crystal & theory & remark & formation energy [eV per atom] \\
\hline
amorphous Al-B-Hf alloy (28 at.% B and 8 at.% Hf, balance Al) & ML-r2SCAN meta-GGA & a learned potential made the glass & -0.02 \\
a-La-Ta-Y-O (cation ratio La:Ta:Y = 45:31:24) & ML-r²SCAN+rVV10 & a learned potential made the glass & -3.60 \\
a-La-Hf-Bi-Nb-O (cation ratio La:Hf:Bi:Nb = 41:25:20:14) & ML-r²SCAN+rVV10 & a learned potential made the glass & -3.19 \\
amorphous Fe-Cr-B alloy (31 at.% Cr and 8 at.% B, balance Fe) & ML-r2SCAN meta-GGA & a learned potential made the glass & 0.24 \\
amorphous Mo-Pb-Y-Al alloy (28 at.% Pb, 16 at.% Y and 9 at.% Al, balance Mo) & ML-r2SCAN meta-GGA & a learned potential made the glass & 0.16 \\
a-Si-Te-Se (44 at.% Te and 12 at.% Se, balance Si) & ML-r²SCAN+rVV10 & a learned potential made the glass & -0.02 \\
a-Hf-Ga-As-Sb (25 at.% Ga, 24 at.% As and 24 at.% Sb, balance Hf) & ML-r²SCAN+rVV10 & a learned potential made the glass & -0.36 \\
amorphous La54N46 oxide & ML-r²SCAN+rVV10 & a learned potential made the glass & -2.69 \\
a-Si-Ca-Ti-O (cation ratio Si:Ca:Ti = 75:21:4) & ML-r²SCAN+rVV10 & a learned potential made the glass & -3.06 \\
amorphous Ga-Zr-Co alloy (46 at.% Zr and 4 at.% Co, balance Ga) & ML-r2SCAN meta-GGA & a learned potential made the glass & -0.39 \\
amorphous Ti-Cu-Si alloy (21 at.% Cu and 20 at.% Si, balance Ti) & ML-r2SCAN meta-GGA & a learned potential made the glass & -0.27 \\
a-Si-Lu-Nb-Ga-O (cation ratio Si:Lu:Nb:Ga = 44:30:15:11) & ML-r²SCAN+rVV10 & a learned potential made the glass & -3.09 \\
amorphous Ti77Pb23 oxide & ML-r²SCAN+rVV10 & a learned potential made the glass & -2.99 \\
amorphous Ti52Hf48 oxide & ML-r²SCAN+rVV10 & a learned potential made the glass & -3.51 \\
amorphous Si38Al35Sr13Zr14 oxide & ML-r²SCAN+rVV10 & a learned potential made the glass & -3.20 \\
a-Ga-Zn-Mg-O (cation ratio Ga:Zn:Mg = 55:42:3) & ML-r²SCAN+rVV10 & a learned potential made the glass & -1.86 \\
a-La-Y-Si-O (cation ratio La:Y:Si = 73:14:13) & ML-r²SCAN+rVV10 & a learned potential made the glass & -3.66 \\
a-Si-Al-Y-O (cation ratio Si:Al:Y = 52:33:15) & ML-r²SCAN+rVV10 & a learned potential made the glass & -3.17 \\
amorphous P7Se86Te7 & ML-r²SCAN+rVV10 & a learned potential made the glass & 0.09 \\
amorphous Fe-B-Co alloy (24 at.% B and 10 at.% Co, balance Fe) & ML-r2SCAN meta-GGA & a learned potential made the glass & 0.00 \\
a-Y-Zn-Sn-O (cation ratio Y:Zn:Sn = 56:38:6) & ML-r²SCAN+rVV10 & a learned potential made the glass & -2.93 \\
a-SiB₁.₁₉₂C₁.₆₅₄ (ρ = 2.527 g/cm³) & ML-r²SCAN+rVV10 & a learned potential made the glass & 0.22 \\
a-Si-Al-B-O (cation ratio Si:Al:B = 38:37:25) & ML-r²SCAN+rVV10 & a learned potential made the glass & -2.91 \\
amorphous La47N30Y23 oxide & ML-r²SCAN+rVV10 & a learned potential made the glass & -3.19 \\